Estimates from a network trained on simulations for possibly hypothetical materials (not first-principles results).

[ML-r2SCAN+rVV10] In(001)/ML GaTe contact: unrelaxed work of separation = 0.31 J/m²
[ML-RPBE] orthorhombic MoTi5 intermetallic (space group Cmmm, No. 65), (010) surface: adsorption energy of H by RPBE = -0.89 eV